Estimated by a model fitted to DFT

| Formula | Space group | System | Theory | Result |
|---|---|---|---|---|
| InGaZnO4 (indium gallium zinc oxide) | P2/m, #10 | Sn(Zn)–Mg(In) pair, compositionally ordered alloy | ML-estimated HSE06 | binding energy (positive if they attract) (between neutral defects) 3.17 eV |
| α-quartz silicon(IV) oxide | - | Cu(i) migration, net charge 0 | ML-r²SCAN | migration barrier 0.1 eV |